# Learned estimates of DFT results for real and hypothetical materials (not calculations)

crystal & symmetry & system & method & remark & result \\
\hline
C$_{3}$V$_{2}$W$_{2}$ & #221 & - & ML-PBEsol & - & estimated band gap 0.00 eV \\
BGa$_{7}$Se$_{20}$ & #8 & N incorporated on the Se sublattice & ML-r2SCAN+rVV10 with HSE06 band edges & further charges may be stable & transition level above valence band (0/-1) 0.64 eV \\
largely disordered PtY on an amorphous HfO$_{2}$ substrate, with 4.5 O/nm² at the interface & - & - & ML-r2SCAN & a learned potential made the glass & unrelaxed work of separation 3.74 J/m² \\
Ba$_{4}$InO$_{8}$Ta & #65 & at 300 K & ML-r2SCAN & - & isotopically pure lattice thermal conductivity 3.4 W/(m K) \\
amorphous La64Ti21Hf9Ta6 oxide & - & - & ML-r2SCAN+rVV10 & a learned potential made the glass & formation energy -3.67 eV/atom \\
In$_{0.1875}$Al$_{0.8125}$As$_{0.875}$Sb$_{0.125}$/In$_{0.625}$Al$_{0.3125}$Ga$_{0.0625}$As heterostructure (substrate: In$_{0.375}$Al$_{0.625}$As(001)) & - & - & ML-HSE06+SOC & this method failed a lab check & electron barrier from the first layer into the second -0.57 eV \\
SiNiH22C18N6 & P4/mnc & (001) surface & ML-r2SCAN+rVV10 & - & ionization energy 4.34 eV \\
Dy$_{4}$O$_{16}$PV$_{3}$ & #82 & - & ML-HSE06 & - & static dielectric constant 13.2 \\
Ni$_{2}$O$_{4}$Pd & #227 & (110) face & ML-r2SCAN & - & adsorption energy of F by r2SCAN -0.30 eV \\
Cd$_{0.5625}$Zn$_{0.4375}$Se/Ga$_{0.625}$Al$_{0.375}$As heterostructure (substrate: GaAs(001)) & - & - & ML-HSE06+SOC & this method failed a lab check & electron barrier from the first layer into the second 0.74 eV \\
Bi$_{3}$Cl$_{7}$Se & #156 & - & ML-r2SCAN+rVV10 & - & bulk modulus 16.6 GPa \\
GaAs0.8125P0.1875/In0.625Ga0.375As0.5625P0.4375 on GaSb(110) & - & - & ML-HSE06+SOC & this method failed a lab check & hole barrier from the first layer into the second 0.24 eV \\
Cu2HgSiTe2Se2 & P1 & Se vacancy & ML-HSE06 & further charges may be stable & transition level above valence band (0/-1) 0.82 eV \\
Ac5SnSe4 & Cmcm & - & ML-r2SCAN+rVV10 & - & bulk modulus 62 GPa \\
HNdO$_{11}$S$_{3}$ & #14 & - & ML-r2SCAN & - & shear modulus 20.4 GPa \\
C$_{25}$H$_{31}$O$_{2}$Rh & #1 & - & ML-r2SCAN+rVV10 & - & formation energy -0.09 eV per atom \\